Estimated by a model fitted to DFT

formula	method	remark	result
Fm-3m PbSe(111)/Fm-3m CdF₂(111) interface	ML-r2SCAN+rVV10	-	work of separation per unit area 0.38 J/m²
Pm-3m PdCu₃(110)/R-3 SbI₃(01-12) interface	ML-r2SCAN+rVV10	this method failed a lab check: work of separation	work of separation per unit area 1.47 J/m²
Pm-3m MgPd(100) on Cmcm NiB(111)	ML-r2SCAN+rVV10	-	work of separation per unit area 3.2 J/m²
Im-3m Mo(100) on P63/mmc Ti3Al(10-10)	ML-r2SCAN+rVV10	-	work of separation per unit area 4.8 J/m²
interface between Zr(0001) and TiSi₂(010) (C49 structure)	ML-r2SCAN+rVV10	this method has passed no lab check, and failed one on pairs that react	interface separation energy 3.82 J/m²
P6₃mc BeO(11-20)/F-43m ThNiSn(110) interface	ML-r2SCAN+rVV10	-	work of separation per unit area 0.72 J/m²
P63/mmc Re(0001) on R-3m CdCN2(01-12)	ML-r2SCAN+rVV10	this method failed a lab check: work of separation	work of separation per unit area 1.32 J/m²
P2/c InTaO₄(010)/Pa-3 MgTe₂(100) interface	ML-r2SCAN+rVV10	-	work of separation per unit area 1.05 J/m²
R32 Ni₃Se₂(01-12)/Immm RbO(001) interface	ML-r2SCAN+rVV10	this method failed a lab check: work of separation	work of separation per unit area 0.62 J/m²
interface between Al(111) and Si-ended Mo₅Si₃(110) (W5Si3 type)	ML-r2SCAN+rVV10	this method has passed no lab check, and failed one on pairs that react	interface separation energy 2.14 J/m²
Pm-3m NdZn(110)/Im-3m Li(100) interface	ML-r2SCAN+rVV10	-	work of separation per unit area 1.35 J/m²
Pmmn Cu₃Sn(100)/Pnma SrCaSi(001) interface	ML-r2SCAN+rVV10	this method failed a lab check: work of separation	work of separation per unit area 1.55 J/m²
interface between Cu(111) and LiCl(110) (rock salt type)	ML-r2SCAN+rVV10	this method failed a lab check: a work of adhesion's change between two substrates	interface separation energy 0.53 J/m²
Fm-3m Ag(110)/P4₂/mnm CoF₂(101) interface	ML-r2SCAN+rVV10	this method failed a lab check: work of separation	work of separation per unit area 0.75 J/m²
V(110) on MgCO3(10−14) (calcite structure)	ML-r2SCAN+rVV10	this method failed a lab check: a work of adhesion's change between two substrates	interface separation energy 0.86 J/m²
interface between Zn(0001) and GaPO₄(01−12) (berlinite type)	ML-r2SCAN+rVV10	this method failed a lab check: a work of adhesion's change between two substrates	interface separation energy 0.46 J/m²
P4/mmm CuAu(001)/Fm-3m Ir(100) interface	ML-r2SCAN+rVV10	-	work of separation per unit area 4.67 J/m²
P4/nmm LaCuOS(102)/Cmc2₁ Ge₂ON₂(110) interface	ML-r2SCAN+rVV10	-	work of separation per unit area 1.41 J/m²
interface between Pd(111) and Li₃PO₄(010) (lithiophosphate type)	ML-r2SCAN+rVV10	this method failed a lab check: a work of adhesion's change between two substrates	interface separation energy 0.75 J/m²
Pnma TiSi(110)/Fm-3m NaBr(110) interface	ML-r2SCAN+rVV10	this method failed a lab check: work of separation	work of separation per unit area 0.53 J/m²
R-3c AlF₃(01-12)/Pmc2₁ AlGaN₂(010) [wurtzite (10-10)] interface	ML-r2SCAN+rVV10	-	work of separation per unit area 1.01 J/m²
Fddd TiSi₂(001)/R-3m RbLuSe₂(10-14) interface	ML-r2SCAN+rVV10	this method failed a lab check: work of separation	work of separation per unit area 0.91 J/m²
Fm-3m Co₂MnSi(110)/Pm-3m Ba₃SnO(110) interface	ML-r2SCAN+rVV10	-	work of separation per unit area 1.21 J/m²
Fd-3m YIr₂(100)/F-43m GaP(110) interface	ML-r2SCAN+rVV10	this method failed a lab check: work of separation	work of separation per unit area 2.41 J/m²
R32 Ni3S2(10-11) on Fddd Sc2Te3(001)	ML-r2SCAN+rVV10	this method failed a lab check: work of separation	work of separation per unit area 0.83 J/m²
Pt(001) on VSi-ended V3Si(001) (A15 structure)	ML-r2SCAN+rVV10	this method has passed no lab check, and failed one on pairs that react	interface separation energy 5.32 J/m²
Pm-3m TaIr₃(110)/Cc Cu₂GeSe₃(010) interface	ML-r2SCAN+rVV10	this method failed a lab check: work of separation	work of separation per unit area 3.14 J/m²
P6₃/mmc Sr(0001)/C2/c MgGeO₃(110) interface	ML-r2SCAN+rVV10	this method failed a lab check: work of separation	work of separation per unit area 0.95 J/m²
Pbam Y₄C₅(010)/P-4m2 CdZnTe₂(100) [zincblende (110)] interface	ML-r2SCAN+rVV10	this method failed a lab check: work of separation	work of separation per unit area 1.36 J/m²
I41/amd Mo2N(100) on P-6m2 NbN(10-10)	ML-r2SCAN+rVV10	-	work of separation per unit area 4.09 J/m²
P4/mbm Hf₃Ge₂(110)/Fd-3m LaNi₂(110) interface	ML-r2SCAN+rVV10	-	work of separation per unit area 3.56 J/m²
P6₃/mmc Ti₂InN(10-10)/Cmcm ZrSi₂(001) interface	ML-r2SCAN+rVV10	-	work of separation per unit area 1.71 J/m²